| crystal | theory | remark | formation energy [eV atom⁻¹] |
|---|---|---|---|
| amorphous Al66Sb34 oxide | ML-r²SCAN+rVV10 | a learned potential made the glass | -2.54 |